monoclinic Ce$_{4}$Zr$_{3}$Te$_{3}$Se$_{12}$ in P2$_{1}$/c, (10$\bar{1}$) face; ML-r2SCAN+rVV10; surface energy 0.5 J/m2
orthorhombic CaB$_{4}$Se$_{7}$ in Pmn2$_{1}$, (010) face; ML-DFT (r2SCAN); ionization potential (IP) 5.2 eV
cubic ScPt$_{3}$ (100)/cubic MgSe$_{2}$ (100); ML-r2SCAN+rVV10 with HSE06 band edges (remark: this method failed a lab check); n-type Schottky barrier height 1.8 eV
monoclinic Ba$_{2}$CuF$_{6}$ in C2/m, (111) face, from the bulk band edges; ML-DFT (r2SCAN); ionization potential (IP) 6.1 eV
Ru(0001) on LiTaO3(11−20) (lithium niobate structure); ML-r2SCAN+rVV10 with HSE06 band edges; n-type Schottky barrier height 1.7 eV
monoclinic TlTeS in P2$_{1}$/c, (10$\bar{1}$) face; ML-r2SCAN+rVV10; ionization potential (IP) 4.5 eV
hexagonal TmAl$_{2}$As$_{4}$Ru in P6$_{2}$22, (11$\bar{2}$0) face; ML-DFT (r2SCAN); E$_{vac}$ − E$_{F}$ 4.5 eV
tetragonal TiSb$_{2}$ (110)/cubic RbH (110), lattice match 3; ML-r2SCAN+rVV10 (remark: this method failed a lab check); work of separation W$_{sep}$ 0.9 J/m2
cubic CuMn$_{2}$Se$_{2}$S$_{2}$ in F$\bar{4}$3m; ML-DFT (r2SCAN); predicted bandgap energy 0.0 eV
BaLu2PdO5 in Pnma; ML-DFT (r2SCAN); effective mass of holes 5 mₑ
trigonal KSeO$_{2}$Br in P$\bar{3}$m1; ML-r2SCAN+rVV10; effective mass of holes 1.0 mₑ
tetragonal La$_{2}$Te$_{3}$ in P4$_{2}$/nmc; ML-r2SCAN+rVV10; electron effective mass 0.4 mₑ
ZrNiPb half-Heusler, neutral missing Ni atom, nickel chemical potential at its upper limit; ML-DFT (r2SCAN); E$_{f}$ 1.6 eV
monoclinic Li$_{2}$K$_{2}$OAt$_{2}$ in P2$_{1}$/c; ML-r2SCAN+rVV10; effective mass of holes 5 mₑ
tetragonal Zr$_{2}$Ni (211)/stannite-type Cu$_{2}$CdGeTe$_{4}$ (001); ML-r2SCAN+rVV10 with HSE06 band edges (remark: this method failed a lab check); n-type Schottky barrier height 0.4 eV
melt-quenched amorphous S$_{53}$Te$_{47}$; ML-r2SCAN+D3 (remark: a learned potential made the glass); formation energy E$_{f}$ 0.1 eV/atom